Estimates, from a fitted model

# ML-estimated θ_D [K]; ML-estimated thermal conductivity λ [W m⁻¹ K⁻¹]
KLaSi2Ir5O12 = 351 4.3
FeCu2Sb = 257 18
Sn₀.₆₆Pb₀.₃₄Bi₄Te₇ = 152 0.8
PrCoAu = 188 5.2
Cs3HfSb5 = 131 0.64
C₂LaNb₂ = 398 20
GeMgRh = 327 22
Ba₀.₈₉Ir₃.₈₅Au₀.₁₅P₁₂ = 388 7.4
tetragonal EuRu₂Sc₂ (I4/mmm, tetragonal) = 235 17
Bi₂Ni₆O₂₀Si₃V₂ = 474 2.2
BiFePO₀.₉₃F₀.₀₇ = 226 4.2
tetragonal Eu₀.₉Sm₀.₁Cu₁.₈₆P₂ (I4/mmm, tetragonal) = 295 8
BaCu₄ = 214 28
BaGe₂Te₂ = 186 0.9
Mn₂Sb₀.₈Ge₀.₂ = 269 3.5
Mo3Re2Sn3 = 300 14
In₅Rh₂ = 268 15
Pr0.98Sb0.7614As0.0486Te1.21 = 219 7.3
AlLi₄O₈Sb₃ = 355 2.1
SrNi4Sn12 = 255 18
cubic As₁₂KRu₄ (Im3̄, cubic) = 337 3.6
H₆AgC₄AsN₂F₆ = 210 1.0
F₂OSb₂Sr₂Zn₂ = 232 2.4
Fe₂Ni₅Tb = 361 27
Mo2ReC2 = 514 22
BaZn₃ = 223 12
N₂PtS = 271 32
Br₄C₉Cl₃F₂N₂Sc = 162 1.7
LuZnSi = 333 15
CaNi₂Pb = 219 27
Nb20.4Ru5.643Fe0.057Ge3.9 = 409 13
hexagonal Ta₂V₃.₃₄Tl₀.₆₆ (P6₃/mmc, hexagonal) = 305 7.8